formula; theory; remark; modulus of elasticity in tension [GPa]
amorphous Hf64Y36 oxynitride with 52% N; ML-r2SCAN+rVV10; a learned potential made the glass; 137
amorphous Ga13Ge31Se56; ML-r2SCAN+rVV10; a learned potential made the glass; 28.7
amorphous Te79Ta17Nb4 oxide; ML-r2SCAN+rVV10; a learned potential made the glass; 54
amorphous Si0.58Y0.29Ca0.13O1.255N0.314; ML-r2SCAN+rVV10; a learned potential made the glass; 101
amorphous Ge36Si39Se25; ML-r2SCAN+rVV10; a learned potential made the glass; 68
amorphous 56.4HfO2·33.1ZrO2·10.5Al2O3; ML-r2SCAN+rVV10; a learned potential made the glass; 148
amorphous Mo77Zn15Al8; ML-r2SCAN; "a learned potential made the glass; the modulus is about 15% above a fully relaxed glass's"; 161
amorphous In45Ni45Ta10; ML-r2SCAN; "a learned potential made the glass; the modulus is about 15% above a fully relaxed glass's"; 79